Machine-learning estimates, not calculations

Compound & Theory & Remark & Ideal work of separation [J m-2] \\
\hline
SrIn2P2 (0001) with a PdSi (101) overlayer & surrogate r2SCAN+rVV10 & this method failed a lab check: work of separation & 2 \\
InOF (101) with a Ti5Si3 (10-10) overlayer & surrogate r2SCAN+rVV10 & this method failed a lab check: work of separation & 3.52 \\
ZnSe (110) with an Ir3Si (110) overlayer & surrogate r2SCAN+rVV10 & this method failed a lab check: work of separation & 2.19 \\
Ni3Se2 (01-12) with a Co2FeAl (100) overlayer & surrogate r2SCAN+rVV10 & - & 2.91 \\